## V3O2As in No. 71
ML-r²SCAN results
smallest principal value of unscreened ħω_p: 1.4 eV